The following values are all machine-learning estimates of the named functional's results, rather than calculations or measurements. Some random noise has been added.

Turning to a defect pair of interstitial Cr and Cd on a lattice site in Ge, the surrogate HSE06 binding energy (positive if they attract) (between neutral defects) amounts to 1.8 eV.
The surrogate HSE06 result for the binding energy (positive if they attract) (between neutral defects) of a Br–Re defect pair (Br_{Si}–Re_{Ge}) in zinc blende SiGe (F-43m, alloy with ordered site occupancy) is about 1.51 eV.
If you need the total binding energy for the vacancy-dopant cluster Ga2SnV in Si (silicon) (remark: all defects neutral), surrogate HSE06 gives about 3.88 eV.
The surrogate HSE06 prediction for the stepwise interstitial binding energy of diamond cubic Si (Fd-3m, cubic) containing interstitial Ta attached to a vacancy decorated with three C on adjacent substitutional sites (remark: all defects neutral) is 4.87 eV.
The surrogate HSE06 data give the E_bind (neutral pair from neutral constituents, positive if bound) for an yttrium-vacancy complex in Si-I as 3.20 eV.
Our surrogate HSE06 estimate of the incremental interstitial binding energy for the defect in Si made by adding the Pt_i defect to the vacancy-centred InV cluster (remark: all defects neutral) is 3.88 eV.
